Formula & Symmetry & Case & Method & Remark & Result \\
\hline
Ba2CrO4 & C2 & - & ML-r2SCAN+U & - & predicted bandgap 1.45 eV \\
NaCuTa2O6 & P42/nmc & - & ML-r2SCAN and HSE06 & - & ε∞ 5.21 \\
BaTiO3 & C2221 & potassium-for-barium substitution, at the defect's most favorable μ limit & ML-r2SCAN with HSE06 band edges & further charges may be stable & defect formation energy with EF halfway between the VBM and CBM 0.07 eV \\
Ga0.3125In0.6875P/Ge0.875Si0.125 interface grown on GaP(001) & - & - & ML-HSE06 + spin-orbit coupling & this method failed a lab check & VBO (first layer relative to the second layer) -0.86 eV \\